Neural-network predictions for real and hypothetical materials

When Cu2MnGeTe2Se2 (C2) is calculated with ML-r2SCAN, the electron effective mass is 0.18 m_e.

We ran ML-HSE06 on Sr3Hf2O (Pbam) and found that its estimated band-gap energy is 0.0 eV.